(HfO$_2$)$_{0.684}$(P$_2$O$_5$)$_{0.164}$(Al$_2$O$_3$)$_{0.151}$ glass / ML-r2SCAN+rVV10 (remark: a learned potential made the glass) / gravimetric density: 6.13 g/cm3
amorphous Hf48Lu37Zr15 oxide / ML-r2SCAN+rVV10 (remark: a learned potential made the glass) / gravimetric density: 8.81 g/cm3
(B$_2$O$_3$)$_{0.321}$(GeO$_2$)$_{0.54}$(Al$_2$O$_3$)$_{0.139}$ glass / ML-r2SCAN+rVV10 (remark: a learned potential made the glass) / gravimetric density: 2.85 g/cm3
amorphous Sb12Se82Te6 / ML-r2SCAN+rVV10 (remark: a learned potential made the glass) / gravimetric density: 4.65 g/cm3
Si$_{58}$As$_9$Te$_{33}$ glass / ML-r2SCAN+rVV10 (remark: a learned potential made the glass) / gravimetric density: 3.86 g/cm3
TaO$_{1.048}$N$_{0.968}$ glass / ML-r2SCAN+rVV10 (remark: a learned potential made the glass) / gravimetric density: 8.95 g/cm3
(La$_2$O$_3$)$_{0.869}$(ZrO$_2$)$_{0.131}$ glass / ML-r2SCAN+rVV10 (remark: a learned potential made the glass) / gravimetric density: 6.17 g/cm3
W$_5$As$_{10}$S$_{85}$ glass / ML-r2SCAN+rVV10 (remark: a learned potential made the glass) / gravimetric density: 2.49 g/cm3
Nb$_{84}$Zr$_{16}$ glass / ML-r2SCAN+rVV10 (remark: a learned potential made the glass) / gravimetric density: 7.93 g/cm3
(ZnO)$_{0.45}$(SnO$_2$)$_{0.29}$(SiO$_2$)$_{0.26}$ glass / ML-r2SCAN+rVV10 (remark: a learned potential made the glass) / gravimetric density: 5.01 g/cm3
(Ta$_2$O$_5$)$_{0.53}$(Bi$_2$O$_3$)$_{0.47}$ glass / ML-r2SCAN+rVV10 (remark: a learned potential made the glass) / gravimetric density: 8.31 g/cm3
Fe$_{54}$Si$_{16}$P$_{30}$ glass / ML-r²SCAN (remark: a learned potential made the glass) / gravimetric density: 6.13 g/cm3
amorphous Ti76Hf24 oxynitride with 10% N / ML-r2SCAN+rVV10 (remark: a learned potential made the glass) / gravimetric density: 5.50 g/cm3
Ni$_{66}$B$_{34}$ glass / ML-r²SCAN (remark: a learned potential made the glass) / gravimetric density: 7.92 g/cm3
amorphous Ge62Y38 oxynitride with 31% N / ML-r2SCAN+rVV10 (remark: a learned potential made the glass) / gravimetric density: 4.97 g/cm3
(ZnO)$_{0.78}$(Al$_2$O$_3$)$_{0.096}$(SnO$_2$)$_{0.09}$(Ga$_2$O$_3$)$_{0.034}$ glass / ML-r2SCAN+rVV10 (remark: a learned potential made the glass) / gravimetric density: 5.21 g/cm3